Machine-learning estimates, not calculations

AlN, P_N-Cl_i complex by ML-hybrid DFT (HSE06) -> binding energy (positive if they attract) (between neutral defects) 0.4 eV
diamond (C), Be_C-Be_C complex by estimated hybrid DFT (HSE06) -> binding energy (positive if they attract) (between neutral defects) 4.23 eV
GaP, K_Ga-Zn_Ga complex by estimated hybrid DFT (HSE06) -> binding energy (positive if they attract) (K_Ga(-1) + Zn_Ga(-1) → K_Ga–Zn_Ga(-2)) -0.05 eV
monoclinic HfO2, I_O-O_i complex by estimated hybrid DFT (HSE06) -> binding energy (positive if they attract) (I_O(+3) + O_i(0) → I_O–O_i(+3)) 1.96 eV
beta-Ga2O3, Nb_Ga-S_O complex by ML-predicted hybrid DFT (HSE06) -> binding energy (positive if they attract) (Nb_Ga(+2) + S_O(0) → Nb_Ga–S_O(+2)) -0.27 eV
monoclinic ZrO2, Ga_Zr-Na_Zr complex by ML-hybrid DFT (HSE06) -> binding energy (positive if they attract) (Ga_Zr(-1) + Na_Zr(-1) → Ga_Zr–Na_Zr(-2)) 0.82 eV
Si, S at a substitutional site complexed with vanadium at an interstitial site by surrogate hybrid DFT (HSE06) -> binding energy (positive if they attract) (between neutral defects) 1.65 eV
GaAs, Mn_Ga-O_As complex by surrogate hybrid DFT (HSE06) -> binding energy (positive if they attract) (between neutral defects) 1.64 eV
beta-Si3N4 in P6_3/m, Ag_Si-O_i complex by ML-hybrid DFT (HSE06) -> binding energy (positive if they attract) (between neutral defects) 1.03 eV
2H-WSe2, Re_W-Re_W complex by ML-hybrid DFT (HSE06) -> binding energy (positive if they attract) (Re_W(0) + Re_W(+1) → Re_W–Re_W(+1)) 0.12 eV
α-quartz SiO2 in P3_221, Cu_i-O_i complex by ML-hybrid DFT (HSE06) -> binding energy (positive if they attract) (Cu_i(+1) + O_i(-1) → Cu_i–O_i(0)) 2.44 eV
cubic Sc2O3 in Ia-3, Si_O-Ni_i complex by surrogate hybrid DFT (HSE06) -> binding energy (positive if they attract) (Si_O(+4) + Ni_i(+2) → Si_O–Ni_i(+6)) -0.61 eV
4H-SiC in P63mc, In on C's site next to interstitial Na by surrogate hybrid DFT (HSE06) -> binding energy (positive if they attract) (Fermi level at the valence band's top) -0.25 eV
cubic BAs in F-43m, La_B-V_As complex by surrogate hybrid DFT (HSE06) -> binding energy (positive if they attract) (La_B(0) + v_As(0) → La_B–v_As(0)) 2.52 eV
c-In2O3, Fe_In-Sn_In complex by estimated hybrid DFT (HSE06) -> binding energy (positive if they attract) (between neutral defects) 0.51 eV
Ge, Bi_Ge-Na_i complex by estimated hybrid DFT (HSE06) -> binding energy (positive if they attract) (Bi_Ge(+1) + Na_i(+1) → Bi_Ge–Na_i(+2)) -0.26 eV
ZnO, Na_Zn-Ta_Zn complex by ML-estimated hybrid DFT (HSE06) -> binding energy (positive if they attract) (Fermi level at mid-gap) 1.47 eV
InGaZnO4 in P2/m, B_In-Sb_In complex, ordered mixed crystal by ML-hybrid DFT (HSE06) -> binding energy (positive if they attract) (Fermi level at the valence band's top) -0.09 eV
corundum (Al2O3), Al-site Sn complexed with vanadium at an interstitial site by ML-predicted hybrid DFT (HSE06) -> binding energy (positive if they attract) (Sn_Al(-1) + vanadium_i(+1) → Sn_Al–vanadium_i(0)) 1.64 eV
HfZrO4 in Pc, In_Zr-Sr_Hf complex, ordered mixed crystal by ML-predicted hybrid DFT (HSE06) -> binding energy (positive if they attract) (In_Zr(0) + Sr_Hf(+1) → In_Zr–Sr_Hf(+1)) 0.55 eV
InP, Lu_In-V_In complex by ML-predicted hybrid DFT (HSE06) -> binding energy (positive if they attract) (between neutral defects) 0.2 eV
AlAs, O_As-Li_i complex by estimated hybrid DFT (HSE06) -> binding energy (positive if they attract) (O_As(-1) + Li_i(+1) → O_As–Li_i(0)) 1.04 eV
rutile GeO2 in P42/mnm, Fe on Ge's site next to interstitial vanadium (V, which isn't a vacancy) by estimated hybrid DFT (HSE06) -> binding energy (positive if they attract) (between neutral defects) 3.29 eV
Si2N2O in Cmc21, C on O's site next to Hf on Si's site by estimated hybrid DFT (HSE06) -> binding energy (positive if they attract) (C_O(+1) + Hf_Si(0) → C_O–Hf_Si(+1)) 0.29 eV